# Predictions of a model fitted to DFT for real and hypothetical materials (not simulated directly)

| Crystal | Symmetry | Case | Method | Remark | (0/-) CTL above the VBM [eV] |
|---|---|---|---|---|---|
| MgBeSe<sub>2</sub> | R3m | vacancy on the Se sublattice (V<sub>Se</sub>) | ML-DD-RSH-CAM | further charges may be stable | 3.68 |